# Surrogate-model predictions for known or invented materials (not first-principles results)

When melt-quenched amorphous Sn₀.₆₄Si₀.₂₄Mg₀.₁₂O₁.₈₈ is calculated with ML-r2SCAN+rVV10 (remark: a learned potential made the glass), the density is 5.24 g/cc.
When Ag₉Rb₆P₅ (space group P6₃/mmc, no. 194) is calculated with ML-DFT (r2SCAN), the static relative permittivity is 11.4.
When Se migration by the vacancy mechanism in Eu7ScSe12 (space group C2/c) (charge: -2, path: the easiest) is calculated with ML-r2SCAN on a learned potential's paths, the barrier height for migration is 0.73 eV.
When melt-quenched amorphous Ta₀.₆Si₀.₁₇Mg₀.₁₂Nb₀.₁₁O₂.₂₃₅ is calculated with ML-r2SCAN with HSE06's shift (remark: a learned potential made the glass; this method failed a lab check), the predicted Tauc gap is 4.61 eV.
When amorphous Ti0.8Y0.2O1.9 on 4H-SiC is calculated with ML-r2SCAN with hybrid band edges (remark: a learned potential made the glass; this method failed a lab check), the electron barrier height is -0.41 eV.
When AlBa₃P₃ (space group Cmce, no. 64) is calculated with ML-hybrid DFT (HSE06), the predicted E_gap is 1.43 eV.
We ran ML-hybrid DFT (HSE06) on an Oᵢ center in gallia (space group R3̄c, no. 167) (remark: further charges may be stable) and found that its E(+1/0) - E_VBM is 1.29 eV.
We ran ML-DFT (r2SCAN) on the SnNa₃Te₃(010) surface (space group C2/m, no. 12) and found that its ionization potential (IP) is 4.54 eV.
We ran ML-DFT (r2SCAN) on a ZrRh₃ contact to InAlAs₂(110) and found that its interface energy is 0.30 J/m2.
We ran ML-r2SCAN with HSE06 band edges on a Mg_Cu center in copper gallium disulfide (space group I4̄2d, no. 122) (growth conditions most conducive to defect formation) (remark: further charges may be stable) and found that its formation energy with the Fermi level at midgap is 0.55 eV.
We ran ML-r2SCAN+rVV10 with HSE06 band edges on ZrS₃ monolayer/Tl(101̄0) (remark: this method failed a lab check) and found that its Schottky barrier to the conduction band is 0.05 eV.
We ran ML-r2SCAN+rVV10 on the ordered Ag₂Hf₀.₅Ti₀.₅Se₃(101̄1) surface (space group P3, no. 143) (from the bulk band edges) and found that its ionization potential (IP) is 5.60 eV.
When thallium in iridium at 600 K is calculated with ML-DFT (r2SCAN), the grain boundary segregation free energy is -1.14 eV.
When ZrSe₂ monolayer/PdTe₂ is calculated with ML-r2SCAN+rVV10, the unrelaxed work of adhesion is 0.27 J/m2.
We ran ML-r2SCAN+rVV10 on orthorhombic CaTiO₃(010)/cubic perovskite CaMnO₃(100) (remark: this method failed a lab check) and found that its work of separation W_sep is 3.40 J/m2.
We ran ML-DFT (PBEsol) on Eu₃Ce₂Tb₃O₁₂ (space group P2₁/m, no. 11) and found that its ρ(300 K) is 130 uOhm cm.
We ran ML-DFT (r2SCAN) on the SnOsRu₆Ti₆(201) surface (space group C2/m, no. 12) and found that its surface energy per unit area is 2.83 J/m2.
When cesium aluminate (space group P1, no. 1) is calculated with ML-hybrid DFT (HSE06), the high-frequency relative permittivity is 2.73.
When a Gaᵢ center in Ga₆Sr₂O₁₁ (space group Pnnm, no. 58) is calculated with ML-r2SCAN with HSE06 band edges (remark: further charges may be stable), the E(+1/0) - E_VBM is 4.35 eV.
We ran ML-r2SCAN+U on a learned potential's paths on oxygen vacancy migration in IrAlMnO₆ (space group P3̄1c, no. 163) (path: the easiest) and found that its barrier height for migration is 1.45 eV.
When a Pd₂Ge contact to AlGaAs₂(110) is calculated with ML-DFT (r2SCAN), the interface energy is 0.86 J/m2.
We ran an ML model of a dielectric-dependent hybrid+SOC on β-Al₁.₅In₀.₅O₃/β-AlIn₀.₂₅Ga₀.₇₅O₃ grown on β-Al₀.₅In₀.₂₅Ga₁.₂₅O₃(010) (remark: this method failed a lab check) and found that its valence band offset Ev(β-Al₁.₅In₀.₅O₃) − Ev(β-AlIn₀.₂₅Ga₀.₇₅O₃) is -0.17 eV.
When In₅Co₅Pd₂ (space group P4/mmm, no. 123) is calculated with ML-DFT (r2SCAN), the bulk modulus is 129 GPa.
We ran ML-hybrid DFT (HSE06) on a Ba_Cs center in CsSbH₂Cl₈ (space group P1̄, no. 2) (remark: further charges may be stable) and found that its E(+1/0) - E_VBM is 2.55 eV.
When a K2NiF4-type Ba₂ZrS₄(001)/monoclinic HfSe₃(001) junction is calculated with ML-r2SCAN+rVV10 with HSE06 band edges, the valence band offset Ev(Ba₂ZrS₄) − Ev(HfSe₃) is 0.20 eV.
When SrHf₀.₇₅Ti₀.₂₅O₃/Ca₀.₅Pb₀.₅HfO₃ grown on PbZr₀.₂₅Sn₀.₇₅O₃(001) is calculated with an ML model of a dielectric-dependent hybrid+SOC (remark: this method failed a lab check), the valence band offset Ev(SrHf₀.₇₅Ti₀.₂₅O₃) − Ev(Ca₀.₅Pb₀.₅HfO₃) is -1.19 eV.
We ran ML-RPBE on the (0001) surface of Ru3Mn (space group P63/mmc) and found that its CO adsorption energy using the revised PBE functional of Hammer, Hansen and Nørskov is -1.67 eV.
When TiCu2Al on GaN(10-10) is calculated with ML-r2SCAN with HSE06 band edges (remark: this method failed a lab check), the Schottky barrier to the conduction band is 0.66 eV.
When Sr2TmMnS5 (space group Cmc21) (at 300 K) is calculated with ML-DFT (r2SCAN), the lattice contribution to thermal conductivity in the isotopically pure limit is 1.42 W/(m·K).
When InP₀.₈₁₂₅Sb₀.₁₈₇₅/In₀.₁₈₇₅Al₀.₈₁₂₅As grown on InP(001) is calculated with ML-HSE06+SOC (remark: this method failed a lab check), the valence band offset Ev(InP₀.₈₁₂₅Sb₀.₁₈₇₅) − Ev(In₀.₁₈₇₅Al₀.₈₁₂₅As) is 0.37 eV.
We ran ML-DFT (r2SCAN) on a Pd₂B contact to InGaP₂(110) and found that its interface energy is 0.41 J/m2.
We ran ML-r2SCAN+rVV10 on melt-quenched amorphous B₀.₆₈P₀.₁₇Si₀.₁₅O₁.₇₄₅ (remark: a learned potential made the glass) and found that its E_form is -2.54 eV per atom.